At the ML-r2SCAN level, Ca3La5Y2In3O18 (P21/c) shows a formation energy of -3.2 eV/atom.

At the ML-r²SCAN+rVV10 level, the (100) surface of PtAs2 (Pa-3) shows an ionization potential of 5.3 eV.

At the ML-r2SCAN level, Bi2As2SO (P-3m1) shows a resistivity at 300 K of 98 μΩ cm.

At the ML-r²SCAN+rVV10 level, melt-quenched amorphous La17Ge52S31 (at.%) (remark: a learned potential made the glass) shows a Young's modulus of 58 GPa.

At the ML-r²SCAN+rVV10 level, Ga5Se8 (F-43m) shows a bulk modulus of 53 GPa.

According to ML-r²SCAN+rVV10, melt-quenched amorphous Sr23P15Te62 (at.%) (remark: a learned potential made the glass) has a formation energy of -0.5 eV/atom.

At the ML-r²SCAN with HSE06's shift level, amorphous Ta47Zr35Hf18 oxide (remark: a learned potential made the glass; this method failed a lab check) shows an estimated Tauc gap of 4.8 eV.

At the ML-r²SCAN+rVV10 level, amorphous Ta54Sb3In26Te17 (remark: a learned potential made the glass) shows a density of 11.5 g/cm³.